Neural-network predictions (not simulated directly)

Q: What does ML-r2SCAN give for MgZnB₂₄C₄ (Imm2) (remark: without LO-TO splitting)?
A: The highest phonon wavenumber at q = 0 (without LO–TO splitting) is 1275 cm⁻¹.

Q: What does ML-HSE06+D3 give for Ba₂Mg₁₂Si₇ (P-6) (remark: without LO-TO splitting)?
A: The highest phonon wavenumber at q = 0 (without LO–TO splitting) is 358 cm⁻¹.

Task: estimate the ML-r²SCAN+U result for Mg₉Zn₂W₂O₁₆ (P6₃) (remark: without LO-TO splitting).
Answer: highest phonon wavenumber at q = 0 (without LO–TO splitting) 777 cm⁻¹

Q: What does ML-r²SCAN+rVV10 give for CrTeSe₄ (P2) (remark: without LO-TO splitting)?
A: The highest phonon wavenumber at q = 0 (without LO–TO splitting) is 271 cm⁻¹.